Estimates for ideal, clean interfaces

{"compound": "R-3m CuAlO2(01-12) on R-3m GaGeTe(0001)", "method": "surrogate r2SCAN+rVV10", "interfacial work of separation [J m⁻²]": 0.35}
{"compound": "Pt(110)/Fe(110) interface", "method": "surrogate r2SCAN+rVV10", "interfacial work of separation [J m⁻²]": 5.03}